# Output of a DFT surrogate

ML-r2SCAN and r2SCAN+rVV10 run on rubidium hydroxide (P2_1/m) finished: high-frequency dielectric constant = 2.41
ML-r2SCAN run on LiAgPuS3 (P2_1/m) finished: high-frequency dielectric constant = 8.6
ML-HSE06 run on Al(SeO4)Br (C2/c) finished: high-frequency dielectric constant = 2.95
ML-r2SCAN+U and HSE06 run on MgMnTi2O6 (P42mc) finished: high-frequency dielectric constant = 4.92
ML-r2SCAN run on RbLiTiF6 (P312) finished: high-frequency dielectric constant = 2.04
ML-HSE06 run on Ra2HfSe2S2 (I4/mmm) finished: high-frequency dielectric constant = 6.21
ML-r2SCAN run on HgGeF6 (R-3) finished: r2SCAN electronic dielectric constant = 2.50
ML-HSE06 run on Hg2CrVO6 (P2_1/c) finished: high-frequency dielectric constant = 6.74
ML-r2SCAN run on titanium(IV) pyrophosphate (C2/c) finished: high-frequency dielectric constant = 3.54
ML-r2SCAN run on KErZnO3 (Cmcm) finished: high-frequency dielectric constant = 3.33
ML-r2SCAN run on BaCuAlP2 (Cmme) finished: r2SCAN electronic dielectric constant = 9.5
ML-r2SCAN run on Be2Al3Ge4Sb4As3 (R-3m) finished: high-frequency dielectric constant = 12.4
ML-HSE06 run on La3LuNi3O9 (P2_1) finished: high-frequency dielectric constant = 4.63
ML-r2SCAN run on KNa5(C2O4)3 (P-1) finished: high-frequency dielectric constant = 2.27
ML-HSE06 run on InGeSe3 (R-3) finished: high-frequency dielectric constant = 7.83
ML-r2SCAN and HSE06 run on MgZnO2 (P63/mmc) finished: high-frequency dielectric constant = 3.48
ML-r2SCAN run on C5H4N2O4Zn (P-1) finished: r2SCAN electronic dielectric constant = 2.88
ML-HSE06 run on KClF6 (R-3m) finished: high-frequency dielectric constant = 2.40
ML-r2SCAN run on Cs2Au2Se3 (C2/c) finished: r2SCAN electronic dielectric constant = 5.10
ML-HSE06 run on TiAsN3 (C2/c) finished: high-frequency dielectric constant = 8.2
ML-r2SCANh run on lanthanum tungsten nitride (Pna2_1) finished: high-frequency dielectric constant = 10.1
ML-r2SCAN run on CuInTeO6 (P4_2nm) finished: r2SCAN electronic dielectric constant = 7.46
ML-r2SCAN and r2SCAN+rVV10 run on Ca2Sb2Se5 (P21/c) finished: high-frequency dielectric constant = 8.6
ML-r2SCANh run on Ag2HgGeOSe3 (P1) finished: high-frequency dielectric constant = 7.11